Formula & Method & Remark & Material density [g cm⁻³] \\
\hline
amorphous Ge19As26Se32S23 & ML-r²SCAN+rVV10 & a learned potential made the glass & 3.84 \\